Machine-learning estimates, not calculations

alpha-Al2O3 (space group R-3c), W_Al substitutional defect directly beside N occupying one O site by ML-estimated HSE06 -> complex binding energy for total charge +2 2.33 eV
monoclinic HfO2, nearest-neighbor pair of yttrium replacing a hafnium atom and a silicon atom occupying an oxygen site by ML-predicted HSE06 (remark: shallow levels aren't counted) -> position of the +5/+3 level above the VBM 2.25 eV
SiC (space group P63mc), Cr migration by the vacancy mechanism, 4H, on C's site, paired with a vacancy of C, charge +2 by ML-r2SCAN -> migration barrier 5.31 eV
ZrO2 (space group P21/c), interstitial Mo atoms in the +3 charge state, monoclinic by estimated r2SCAN -> rate-limiting migration barrier 2.49 eV
diamond cubic Si (space group Fd-3m), Cr interstitial next to interstitial Li by ML-predicted HSE06 (remark: shallow levels aren't counted) -> transition level below conduction band (+2/+1) 0.51 eV
ZB InP, nearest-neighbor pair of a Zr_In substitution and Ga in place of one P atom by ML-HSE06 -> complex binding energy, Ga_P(+1) + Zr_In(+1) → Ga_P–Zr_In(+2) -0.03 eV
SiO2 (space group P3221), migration of interstitial C, α-quartz, charge +2 by estimated r2SCAN -> kinetic barrier to long-range diffusion 1.58 eV
wurtzite GaN (space group P63mc), Hf_Ga-Cr_i pair by ML-HSE06 -> binding energy at E_F = mid-gap -0.32 eV
Hf0.5Zr0.5O2 in hafnia's polar orthorhombic form, with Hf and Zr in alternate (001) planes, complex of substitutional Zn on the Hf site and Cd substituting for Hf at nearest-neighbour separation by ML-predicted HSE06 (remark: shallow levels aren't counted) -> +3/+2 thermodynamic level (from VBM) 0.14 eV
β-Ga2O3, nearest-neighbour configuration of P at a site normally held by Ga and Si at a site normally held by O by estimated HSE06 -> equilibrium binding energy at mid-gap 0.16 eV
bulk 2H-MoS2, one Li atom in place of a host Mo atom and one Te atom in place of a host S atom side by side by estimated HSE06 -> fixed-charge binding energy for Li_Mo(-1) + Te_S(0) → Li_Mo–Te_S(-1) 0.97 eV
α-SnO (space group P4/nmm), Te on the O sublattice immediately neighbouring the Hf_Sn substitutional defect by surrogate HSE06 -> binding energy of the complex formed via Hf_Sn(0) + Te_O(0) → Hf_Sn–Te_O(0) 0.1 eV